Machine-learning estimates, not calculations

With ML-estimated HSE06, we obtain for O migration by the vacancy mechanism in GaP (F-43m) (zinc-blende, on P's site, paired with a vacancy of P, charge -2) a hopping barrier for long-range diffusion of 2.88 eV.

Calculations on vacancy-mediated W diffusion in Ir (Fm-3m) (fcc, on Ir's site, paired with a vacancy of Ir) with ML-r2SCAN yield an energy barrier for diffusion (excluding formation) of 2.56 eV.

Calculations on Sn on interstitial sites in charge state 0 in WS2 (P63/mmc) (bulk 2H) with ML-estimated HSE06 yield a long-range migration barrier of 1.02 eV.

With ML-estimated r2SCAN, we obtain for vacancy-assisted F on Si sites (with V_Si) carrying total charge -1 in 3C-SiC a hopping barrier for long-range diffusion of 5.83 eV.

With surrogate r2SCAN, we obtain for vacancy-mediated Mo diffusion in TiN (Fm-3m) (rock-salt, on N's site, paired with a vacancy of N) a kinetic barrier to long-range diffusion of 3.92 eV.

With ML-estimated r2SCAN, we obtain for Ni on the Si site paired with a Si vacancy in C54 TiSi2 a rate-limiting migration barrier of 1.23 eV.

With estimated r2SCAN, we obtain for Rh-site Br with an adjacent Rh vacancy in Rh (Fm-3m) (fcc) a migration barrier of 1.45 eV.

Calculations on Ba interstitial in the +2 charge state in BN (hexagonal) with estimated r2SCAN yield an activation energy for migration of 0.61 eV.

With ML-predicted HSE06, we obtain for Sb_i carrying total charge +5 in rutile GeO2 a hopping barrier for long-range diffusion of 2.1 eV.

With surrogate r2SCAN, we obtain for interstitial S diffusion in SnO2 (P42/mnm) (rutile, charge -2) a migration barrier of 0.47 eV.

Calculations on vacancy-mediated N_S (V_S partner) in the +1 charge state in ZnS (zinc-blende) with ML-estimated HSE06 yield a kinetic barrier to long-range diffusion of 2.06 eV.

With estimated r2SCAN, we obtain for vacancy-assisted Ag on Si sites (with V_Si) in CoSi2 (Fm-3m) (fluorite-type) a migration enthalpy of 1.78 eV.

Calculations on interstitial iron diffusion in MgO (Fm-3m) (rock-salt, charge +1) with estimated r2SCAN yield an activation energy for migration of 0.27 eV.

Calculations on the Ge interstitial carrying total charge +4 in rhombohedral LiTaO3 with ML-estimated r2SCAN yield a migration energy of 2.27 eV.

With estimated r2SCAN, we obtain for Mo interstitial in the +3 charge state in AlAs (F-43m) (zinc-blende) a migration barrier of 1.88 eV.

Calculations on the -2 state of C_O with a neighbouring V_O in β-Ga2O3 with ML-predicted r2SCAN yield a migration barrier of 3.57 eV.